ML estimates for known or invented materials

ML-HSE06 run on tetragonal MgHgCd2Te4 in I-4 finished: estimated band gap = 1.55 eV
ML-evGW0 run on triclinic ZnAl3SnP5 in P1 finished: estimated band gap = 2.52 eV
ML-HSE06 run on tetragonal In2S5 in I4/m finished: estimated band gap = 2.45 eV
ML-HSE06 run on monoclinic K3LiEr8Ta3Co7O22 in Pm (remark: 4f levels left out) finished: estimated band gap = 0.86 eV
ML-HSE06 run on triclinic Ca23O25 in P-1 finished: estimated band gap = 4.64 eV
ML-HSE06 run on trigonal Ba2La3Zr2Nb2O15 in P-3c1 finished: estimated band gap = 0.19 eV
ML-HSE06 run on Rb6NbP4 in P63mc finished: estimated band gap = 0.00 eV
ML-HSE06 run on monoclinic TiSnWO7 in Cm finished: estimated band gap = 3.34 eV
ML-HSE06 run on La6MgGaGe in Cmm2 finished: estimated band gap = 0.00 eV
ML-HSE06 run on NdMgPt in P-62m (remark: 4f levels left out) finished: estimated band gap = 0.00 eV
ML-HSE06 run on trigonal RbK2GaTa2O8 in P-3m1 finished: estimated band gap = 6.07 eV
ML-HSE06 run on tetragonal Ag2CaHfF8 in I-4 finished: estimated band gap = 4.58 eV
ML-HSE06 run on tetragonal Pb8Zr4Ti3SiO24 in I4mm finished: estimated band gap = 3.39 eV
ML-HSE06 run on monoclinic Bi3MnS6 in P2_1/m finished: estimated band gap = 0.83 eV
ML-HSE06 run on NaB13C2 in Imma finished: estimated band gap = 3.28 eV
ML-HSE06 run on tetragonal Be2SiTe4 in I-42m finished: estimated band gap = 1.42 eV